Calculated results with some random noise added

Formula, Symmetry, System, Functional, Remark, Result
HfZrO4, Pc, "N–Ta complex (N_O–Ta_Hf), an ordered alloy", approximate HSE06, some electrons of N_O–Ta_Hf(-4) may be the host's own; some electrons of Ta_Hf(-3) may be the host's own, binding energy (positive if they attract) (N_O(-1) + Ta_Hf(-3) → N_O–Ta_Hf(-4)) 0 eV
InGaZnO4, P2/m, "Si–vacancy complex (Si_Ga–V_Ga), an ordered alloy", approximate HSE06, Si_Ga–v_Ga can rearrange into a lower defect; the host may rearrange around v_Ga(0); v_Ga can rearrange into a lower defect, binding energy (positive if they attract) (between neutral defects) 1.95 eV
o-HfO2, Pca21, Mg–Ta complex (Mg_Hf–Ta_Hf), approximate HSE06, the host may rearrange around Mg_Hf–Ta_Hf(+2); a lower state of Mg_Hf–Ta_Hf(+2) may be missing; the host may rearrange around Mg_Hf(+1), binding energy (positive if they attract) (Fermi level at the host's own trapped hole's level) 0.41 eV
4H-SiC, P63mc, B–Be complex (B_Si–Be_Si), approximate HSE06, -, binding energy (positive if they attract) (B_Si(0) + Be_Si(0) → B_Si–Be_Si(0)) 0.52 eV